Machine-learning estimates, not calculations

With ML-predicted r²SCAN+rVV10, we obtain for Pnma SrNbO3(100) on R-3m Ba2NF(10-14) (remark: this method failed a lab check: work of separation) a work of separation (WoS) of 1.6 J/m^2.
With ML-predicted r²SCAN+rVV10, we obtain for an I4/mcm Cr5B3(112)/I4/mcm Ta2Si(101) junction a work of separation (WoS) of 5 J/m^2.
Calculations on Im-3m Na(110) on I-42d CuAlS2(110) with ML-predicted r²SCAN+rVV10 (remark: this method failed a lab check: work of separation) yield a work of separation (WoS) of 0.8 J/m^2.
Calculations on a Pm-3m TmTl(111)/P6/mmm HfB2(0001) junction with ML-predicted r²SCAN+rVV10 yield a work of separation (WoS) of 3.7 J/m^2.
Calculations on an Imm2 SrSi6N8(100)/Pnma SrCaSi(100) junction with ML-predicted r²SCAN+rVV10 yield a work of separation (WoS) of 2 J/m^2.
Calculations on a Fm-3m Rh(111)/Cmcm YGe(111) junction with ML-predicted r²SCAN+rVV10 yield a work of separation (WoS) of 3.6 J/m^2.
Calculations on a Fm-3m SnTe(110)/Pnma PrScO3(100) junction with ML-predicted r²SCAN+rVV10 yield a work of separation (WoS) of 0.6 J/m^2.
Calculations on a C2/m Ni3Sn4(100)/Pm-3m PrMg(100) junction with ML-predicted r²SCAN+rVV10 yield a work of separation (WoS) of 2.9 J/m^2.
Calculations on Fm-3m Co2MnSn(110) on Immm RbO(011) with ML-predicted r²SCAN+rVV10 (remark: this method failed a lab check: work of separation) yield a work of separation (WoS) of 0.5 J/m^2.
Calculations on Pm-3m KNiF3(100) on P21/c NdS2(010) with ML-predicted r²SCAN+rVV10 yield a work of separation (WoS) of 1 J/m^2.
With ML-predicted r²SCAN+rVV10, we obtain for a Fm-3m LuS(100)/P63mc KSnAs(10-10) junction (remark: this method failed a lab check: work of separation) a work of separation (WoS) of 0.8 J/m^2.
With ML-predicted r²SCAN+rVV10, we obtain for a Pm-3m Ni3Si(110)/R-3 MnTiO3(0001) junction (remark: this method failed a lab check: work of separation) a work of separation (WoS) of 2.1 J/m^2.
Calculations on a P2/c InTaO4(110)/Fm-3m BaTe(100) junction with ML-predicted r²SCAN+rVV10 yield a work of separation (WoS) of 1 J/m^2.
With ML-predicted r²SCAN+rVV10, we obtain for P63/mmc Ti2GaC(0001) on P-31m SrSb2O6(11-20) (remark: this method failed a lab check: work of separation) a work of separation (WoS) of 5.2 J/m^2.
Calculations on a Fm-3m LaMg3(110)/F-43m ZnS(110) junction with ML-predicted r²SCAN+rVV10 (remark: this method failed a lab check: work of separation) yield a work of separation (WoS) of 1.4 J/m^2.
With ML-predicted r²SCAN+rVV10, we obtain for Cmcm TiSi2(010) on P4/nmm NdOCl(001) (remark: this method failed a lab check: work of separation) a work of separation (WoS) of 0.6 J/m^2.
Calculations on a F-43m ErNiSb(110)/P42/mnm NiF2(100) junction with ML-predicted r²SCAN+rVV10 yield a work of separation (WoS) of 1.2 J/m^2.
Calculations on Na(110) on TaN(11−20) (ε-TaN structure) with ML-predicted r²SCAN+rVV10 (remark: this method has passed no lab check, and failed one on pairs that react) yield an interfacial cleavage energy of 1.3 J/m^2.
Calculations on P4/nmm TaMoN(001) on I4/mmm Ba2ZrO4(001) with ML-predicted r²SCAN+rVV10 (remark: this method failed a lab check: work of separation) yield a work of separation (WoS) of 1.1 J/m^2.
With ML-predicted r²SCAN+rVV10, we obtain for a Fm-3m CrN(100)/Pnma SrZrO3(010) junction a work of separation (WoS) of 2.6 J/m^2.
With ML-predicted r²SCAN+rVV10, we obtain for P-3m1 Ni2In3(10-10) on P21212 Pd7Se4(010) a work of separation (WoS) of 2.5 J/m^2.
With ML-predicted r²SCAN+rVV10, we obtain for I4/mcm CoSn2(101) on Fm-3m Au(111) a work of separation (WoS) of 1.8 J/m^2.
Calculations on Cmcm Hf3AlN(001) on P-3m1 ZrSe2(0001) with ML-predicted r²SCAN+rVV10 (remark: this method failed a lab check: work of separation) yield a work of separation (WoS) of 1.6 J/m^2.
With ML-predicted r²SCAN+rVV10, we obtain for P4mm BaTiO3(100) on P4/nmm LaCuOSe(102) a work of separation (WoS) of 1.5 J/m^2.